Machine-learning estimates, not calculations

According to ML-HSE, a complex of Al incorporated on the Ti sublattice and Fe incorporated on the Sr sublattice in tetragonal STO in No. 140 has an E_b (isolated defects minus complex) for Al_Ti^+ + Fe_Sr^+ + h⁺ → (Al_Ti–Fe_Sr)^3+ of 0.34 eV.
At the ML-predicted HSE level, a complex of Na incorporated on the Be sublattice and Ti incorporated on the Be sublattice in wurtzite beryllia in No. 186 shows an E_b (isolated defects minus complex) for Na_Be^- + Ti_Be^0 → (Na_Be–Ti_Be)^- of 0.29 eV.
According to surrogate HSE, Nb hopping between interstitial positions in cubic silicon carbide in No. 216 (3C, 2+ charge state) has a migration barrier of 2.15 eV.
According to ML-predicted HSE, Mg on Mo's site next to interstitial Cu in 2H-MoS2 in P63/mmc has an E_b (isolated defects minus complex) for Fermi level at the valence band maximum of 0.71 eV.
At the ML-predicted HSE level, Se on N's site next to interstitial K in wurtzite AlN in P63mc (remark: shallow levels aren't counted) shows a charge-state transition level (2+/+) referenced to the VBM of 4.62 eV.
According to estimated HSE, Al on Y's site next to K on Y's site in cubic Y2O3 in Ia-3 (remark: shallow levels aren't counted) has a charge-state transition level (+/0) referenced to the VBM of 0.76 eV.
According to estimated HSE, a complex of Si incorporated on the Al sublattice and Li in an interstitial position in zincblende aluminum arsenide in No. 216 has an E_b (isolated defects minus complex) for Si_Al^+ + Li_i^+ → (Si_Al–Li_i)^2+ of -0.42 eV.
According to surrogate HSE, a complex of Al incorporated on the In sublattice and Te incorporated on the O sublattice in bixbyite indium(III) oxide in No. 206 (remark: shallow levels aren't counted) has a charge-state transition level (4+/2+) referenced to the VBM of 0.92 eV.
According to estimated HSE, a complex of Ba incorporated on the Ga sublattice and Zn incorporated on the Ga sublattice in alpha-gallium(III) nitride has an E_b (isolated defects minus complex) for Fermi level at the valence band maximum of 0.78 eV.
At the surrogate HSE level, a complex of Al incorporated on the Sn sublattice and Ca incorporated on the Sn sublattice in rutile stannic oxide in No. 136 (remark: shallow levels aren't counted) shows an acceptor ionization energy (0/-) of 1.03 eV.
According to ML-r²SCAN, I hopping between interstitial positions in cubic boron nitride in No. 216 (zinc-blende, 1- charge state) has a migration barrier of 2.59 eV.
At the surrogate HSE level, F on O's site next to K on Zr's site in monoclinic ZrO2 in P21/c shows an E_b (isolated defects minus complex) for neutral pair from neutral constituents of 4.98 eV.